amorphous Si0.68Ba0.16Ti0.16Ox
functional: ML-r2SCAN+rVV10
remark: a learned potential made the glass
energy of formation from the elements: -3.10 eV atom⁻¹

amorphous NbGeBaOx (Nb:Ge:Ba = 76:20:4)
functional: ML-r2SCAN+rVV10
remark: a learned potential made the glass
energy of formation from the elements: -2.66 eV atom⁻¹

amorphous Ca47B31Si22 oxide
functional: ML-r2SCAN+rVV10
remark: a learned potential made the glass
energy of formation from the elements: -3.07 eV atom⁻¹

amorphous Zr83Al17
functional: ML-DFT-r2SCAN
remark: a learned potential made the glass
energy of formation from the elements: -0.06 eV atom⁻¹

amorphous Al–Sb–Se (9 at.% Al, 59 at.% Sb and 32 at.% Se)
functional: ML-r2SCAN+rVV10
remark: a learned potential made the glass
energy of formation from the elements: -0.16 eV atom⁻¹

amorphous Hf–B (93 at.% Hf and 7 at.% B, 2.298 g/cm3)
functional: ML-r2SCAN+rVV10
remark: a learned potential made the glass
energy of formation from the elements: 0.19 eV atom⁻¹

amorphous Si42Al25Fe18Zr15 oxide
functional: ML-r2SCAN+rVV10
remark: a learned potential made the glass
energy of formation from the elements: -3.00 eV atom⁻¹

amorphous C2H3 (2.086 g/cm3)
functional: ML-r2SCAN+rVV10
remark: a learned potential made the glass
energy of formation from the elements: 0.03 eV atom⁻¹

amorphous Al0.42Hf0.39Si0.1Sc0.09Ox
functional: ML-r2SCAN+rVV10
remark: a learned potential made the glass
energy of formation from the elements: -3.46 eV atom⁻¹

amorphous Hf55La45 oxynitride with 20% N
functional: ML-r2SCAN+rVV10
remark: a learned potential made the glass
energy of formation from the elements: -3.31 eV atom⁻¹

amorphous In–Si–Se–S (9 at.% In, 53 at.% Si, 35 at.% Se and 3 at.% S)
functional: ML-r2SCAN+rVV10
remark: a learned potential made the glass
energy of formation from the elements: -0.16 eV atom⁻¹

amorphous As20Sb8Te72
functional: ML-r2SCAN+rVV10
remark: a learned potential made the glass
energy of formation from the elements: 0.10 eV atom⁻¹

amorphous Zn–Ge–Te–Se (17 at.% Zn, 26 at.% Ge, 20 at.% Te and 37 at.% Se)
functional: ML-r2SCAN+rVV10
remark: a learned potential made the glass
energy of formation from the elements: -0.22 eV atom⁻¹

amorphous Co–C–H (38 at.% Co, 48 at.% C and 14 at.% H, 1.727 g/cm3)
functional: ML-r2SCAN+rVV10
remark: a learned potential made the glass
energy of formation from the elements: 0.47 eV atom⁻¹

amorphous Y-Mg-O-N (cation ratio Y:Mg = 57:43, N/(N+O) = 0.32)
functional: ML-r2SCAN+rVV10
remark: a learned potential made the glass
energy of formation from the elements: -2.66 eV atom⁻¹

amorphous Si-Y-Mg-Al-O-N (cation ratio Si:Y:Mg:Al = 54:19:15:12, N/(N+O) = 0.55)
functional: ML-r2SCAN+rVV10
remark: a learned potential made the glass
energy of formation from the elements: -2.12 eV atom⁻¹